We used a machine-learned model to estimate what the named method would give for every value below; these are not calculations or measurements. Some random noise has been added.

Evaluating the neutral complex binding energy for the Cr_In substitutional defect paired with a vacancy left by a missing In atom at nearest-neighbour distance in bixbyite In2O3 with ML-predicted HSE06 gives 2.22 eV.
Estimated neutral-pair binding energy for the Mo_i defect in the first coordination shell of Co at an interstitial site in silicon (ML-predicted HSE06): 1.6 eV.
The pair binding energy obtained with ML-predicted HSE06 for a pair of adjacent defects in silicon comprising one Sc atom in an interstitial position and Co on a host lattice site (remark: all defects neutral) is 2.2 eV.
In the ML-predicted r2SCAN description of In on the Si sublattice at the buried interface of WSi2-covered SiGe(110) (remark: an idealized interface), the best-site segregation energy is -0.5 eV.
The energy of segregation (dopant at the optimal interface site minus dopant in the semiconductor) that ML-predicted r2SCAN assigns to an interstitial Fe atom at the buried interface of Yb (fcc)-covered SiGe(110) (remark: an idealized interface) is -1.83 eV.
If you need the best-site segregation energy for the GdSi2/Si(001) interface with the Nb interstitial (remark: an idealized interface), ML-predicted r2SCAN gives -2.6 eV.
If you need the interface segregation energy (referenced to the dopant inside the semiconductor, negative if the best interface site attracts it) for an interface between Mg (hcp) and SiGe(001) containing a single S atom replacing Si (remark: an idealized interface), ML-predicted r2SCAN gives -4.9 eV.
The ML-predicted r2SCAN result for the best-site segregation energy of the Sn-on-Ge substitution located at the Ge(110)/Sb (arsenic type) boundary (remark: an idealized interface) is about 0.0 eV.
For Si (Fd-3m) containing an interstitial W atom attached to the vacancy-centred Al3V cluster, we find the ML-predicted HSE06 sequential binding energy (energy with which the preformed neutral cluster holds one further neutral interstitial) to be about 2.59 eV.
The ML-predicted HSE06 value of the trapping energy (energy released when the neutral cluster binds one more neutral interstitial) for the BeV cluster in Si after capturing one Cu atom in an interstitial position is 3.4 eV.
Within the ML-predicted HSE06 approximation, the pair binding energy (neutral charge states, negative if unbound) for a defect pair in bixbyite Y2O3 with the Al_i defect next to the W_Y substitutional defect takes the value about 1.3 eV.
The predicted defect-defect binding energy for Cr occupying one Ge site paired with Cu substituting for Ge at nearest-neighbour distance in SiGe (remark: all defects neutral), using ML-predicted HSE06, is 0.5 eV.
Note on a substitutional Ge atom at an interface site in the V3B2/Si(001) stack (remark: an idealized interface): segregation energy with ML-predicted r2SCAN is -0.06 eV.
Within the ML-predicted HSE06 approximation, the association energy (energy released on pairing, with all species neutral) for the nearest-neighbour pair of the Se_P substitutional defect and W on the Ga sublattice in zinc-blende GaP takes the value about 0.2 eV.
What does ML-predicted HSE06 give for the total cluster binding energy of a dopant-vacancy complex of composition Be3V in silicon (remark: all defects neutral)? about 4.39 eV.
If ML-predicted HSE06 is used for MgO containing the N_O substitutional defect and N at a site normally held by O as nearest neighbours, the resulting neutral-pair binding energy is -0.32 eV.
With exchange and correlation described by ML-predicted HSE06, the incremental interstitial binding energy for an extra B atom between lattice sites trapped by a vacancy decorated with two Bi on adjacent substitutional sites in germanium (remark: all defects neutral) is 3.8 eV.
